Properties predicted by machine learning for materials that may not exist (not first-principles results)

ML-r2SCAN+rVV10 predicts that Sc-terminated ScB2(11−21) covered by Mo(110) has a spacing of 1.88 Å.
ML-r2SCAN+U gives AgCoF6 in P-1, triclinic a Curie Weiss temperature of -67 K.
ML-r2SCAN+rVV10 gives NaInSeS in Cc, monoclinic (T/K = 300) a tunnelling percent of conductivity of 8.0.
ML-r2SCAN predicts that CaGa2Sb2O7 in R32, rhombohedral has a vibrational free energy (100 K) of 59.4 meV/atom.
ML-r2SCAN gives Ta4Ir3Cr in P4/mmm, tetragonal a reflectance (633 nm) of 51.1 %.
ML-r2SCAN gives Zr2TiRh4Sb4 in I-42m, tetragonal a largest shear d of 3.5 pC/N.
ML-HSE06 predicts that MgZn2CdSeS3 in I-42m, tetragonal has an estimated least direct gap with spin-orbit coupling of 2.89 eV.
ML-r2SCAN predicts that Pt4AgBi in F-43m has an interband ε2 (3 eV) of 14.7.
ML-r2SCAN+rVV10 predicts that NaP7 in I41/acd (at 300 K) has a frequency below which heat is carried (50%) of 38.0 cm-1.
ML-r2SCAN gives SrIr2OGa4 in R-3m, rhombohedral a width of hyperbolic range of 0.023 eV.
ML-r2SCAN predicts that Mg2MoWO2 in P4/nmm, tetragonal has an absorption of a small sphere in water (400 to 700 nm) of 12.7 μm²/μm³.
ML-r2SCAN predicts that Ti4TaIn3 in I4/mmm (remark: probably metallic, and in good metals electrons carry most of the heat) has a minimum lattice thermal conductivity of 0.783 W/(m K).
ML-r2SCAN gives CaCrHfO6 in P1, triclinic an estimated least direct gap of 1.91 eV.
ML-r2SCAN predicts that CsSc6As8 in P2/m has a cohesive energy of 4.45 eV/atom.
ML-r2SCAN predicts that ordered Hf0.5Ti0.5N in P63/mmc, hexagonal has a colour CIELAB (L*) of 82.3.
ML-r2SCAN gives PdZrAgIn in Pmmm, orthorhombic a volume of 18.6 Å³/atom.